Machine-learning estimates, not calculations

Crystal, Symmetry, System, Functional, Energy released by the reaction Lu_Ga(0) + v_O(0) → Lu_Ga–v_O(0) [eV]
InGaZnO4, P2/m, "complex of lutetium substituting for gallium and a V_O vacancy, an ordered alloy", ML-HSE06, -0.03